Calculated results with some random noise added

With approximate HSE06, we obtain for Al on Zn's site next to Na on Zn's site in zincite (ZnO) (remark: a level of Na_Zn may be missing) a binding energy (positive if they attract) (Al_Zn(+1) + Na_Zn(-1) → Al_Zn–Na_Zn(0)) of 0.83 eV.
With approximate HSE06, we obtain for an O atom occupying an As site next to a missing As atom in zinc-blende AlAs [F-43m] (remark: the host may rearrange around O_As–v_As(-1); O_As–v_As can rearrange into a lower defect) a binding energy evaluated at the conduction band's bottom of 0.56 eV.
With approximate HSE06, we obtain for As on Si's site next to As on Si's site in c-Si a binding energy evaluated at the conduction band's bottom of -0.16 eV.
Calculations on a complex of substitutional Bi on the Ge sublattice and Si at a Ge site in germanium with approximate HSE06 yield a pair binding energy (Bi_Ge(+1) + Si_Ge(0) → Bi_Ge–Si_Ge(+1)) of -0.07 eV.
Calculations on La on Sr's site next to a vacancy of O in tetragonal SrTiO3 with approximate HSE06 (remark: sensitive to the host's soft mode; the perfect host can distort, which the reference lacks) yield an energy lowering upon pairing, La_Sr(+1) + v_O(+2) → La_Sr–v_O(+3) of -0.08 eV.
Calculations on a nearest-neighbor pair of a missing O atom and an Al atom occupying a Ga site in InGaZnO4 [P2/m] (an ordered alloy) with approximate HSE06 yield a binding energy of the pair in charge state 0 of 0.05 eV.
Calculations on a single F interstitial adjacent to a single B atom replacing Si in 4H-SiC with approximate HSE06 (remark: B_Si–F_i can rearrange into a lower defect) yield a binding energy (attraction positive) for B_Si(-1) + F_i(-1) → B_Si–F_i(-2) of -0.45 eV.
With approximate HSE06, we obtain for a single Sn atom replacing In directly beside a single H interstitial in zinc-blende InP [F-43m] a stabilization energy of the pair in Sn_In(+1) + H_i(-1) → Sn_In–H_i(0) of 0.76 eV.